Surrogate-model predictions

compound	symmetry	case	method	remark	result
monoclinic HfO2	-	Fe on Hf's site next to Sn on Hf's site	ML-estimated HSE06	shallow levels aren't counted	transition level above valence band (0/-1) 1.14 eV
wurtzite GaN	P63mc	nearest-neighbor pair of an extra, interstitial Na atom and a Fe interstitial	surrogate HSE06	shallow levels aren't counted	transition level above valence band (+3/+2) 0.47 eV
diamond cubic Si	Fd-3m	Cl_Si-Y_Si complex	surrogate HSE06	shallow levels aren't counted	position of the +2/+1 level above the VBM 0.58 eV